Surrogate-model predictions

| Crystal | Functional | Remark | Work of separation W$_{sep}$ [J/m^2] |
|---|---|---|---|
| cubic TaN (100) on orthorhombic VB (010) | ML-estimated r2SCAN+rVV10 | - | 5.99 |
| orthorhombic PtSi (101) on hexagonal AlB$_{2}$ (0001) | ML-estimated r2SCAN+rVV10 | - | 3.02 |
| Fm-3m MgS(100) on Fm-3m Cs2TeBr6(100) | ML-estimated r2SCAN+rVV10 | - | 0.15 |
| tetragonal MoO$_{2}$ (001) on trigonal Li$_{2}$CeP$_{2}$ (0001) | ML-estimated r2SCAN+rVV10 | this method failed a lab check: work of separation | 1.05 |